1. 3C-SiC(001) covered by Zr3Au: ML-r²SCAN with HSE06 band edges (remark: this method failed a lab check) electron Schottky barrier 0.30 eV
2. Si(001) covered by ErPt2, with segregated S: ML-r²SCAN with HSE06 band edges (remark: this method failed a lab check; 4f levels left out) electron Schottky barrier 0.45 eV
3. 6H-SiC(000-1) covered by Sn: ML-r²SCAN with HSE06 band edges (remark: this method failed a lab check) electron Schottky barrier 2.13 eV
4. Ga2AsP(110) covered by ZrGa: ML-r²SCAN with HSE06 band edges (remark: this method failed a lab check) electron Schottky barrier 0.95 eV
5. GaAs(110) covered by ScGa2: ML-r²SCAN with HSE06 band edges (remark: this method failed a lab check) electron Schottky barrier 0.46 eV
6. diamond(110) covered by La3In: ML-r²SCAN with HSE06 band edges (remark: this method failed a lab check) electron Schottky barrier 4.16 eV
7. AlN(10-10) covered by Ta2B: ML-r²SCAN with HSE06 band edges (remark: this method failed a lab check) electron Schottky barrier 2.47 eV
8. O-terminated diamond(001) covered by YSe: ML-r²SCAN with HSE06 band edges (remark: this method failed a lab check) electron Schottky barrier 3.97 eV
9. ZnO(10-10) covered by CoAs: ML-r²SCAN with HSE06 band edges (remark: this method failed a lab check) electron Schottky barrier 0.15 eV
10. Si(111) covered by Cr, with segregated Er: ML-r²SCAN with HSE06 band edges (remark: this method failed a lab check; 4f levels left out) electron Schottky barrier 0.27 eV
11. Si(110) covered by InBi: ML-r²SCAN with HSE06 band edges (remark: this method failed a lab check) electron Schottky barrier 0.72 eV
12. 3C-SiC(110) covered by YIr: ML-r²SCAN with HSE06 band edges (remark: this method failed a lab check) electron Schottky barrier 0.59 eV
13. Si(001) covered by Pt3In, with segregated Ba: ML-r²SCAN with HSE06 band edges (remark: this method failed a lab check) electron Schottky barrier 0.54 eV
14. diamond(110) covered by V: ML-r²SCAN with HSE06 band edges (remark: this method failed a lab check) electron Schottky barrier 4.32 eV
15. PtSn on Si(001), with segregated B: ML-r²SCAN with HSE06 band edges (remark: this method failed a lab check) electron Schottky barrier 0.80 eV
16. ZnO(10-10) covered by Zr3Si2: ML-r²SCAN with HSE06 band edges (remark: this method failed a lab check) electron Schottky barrier -0.20 eV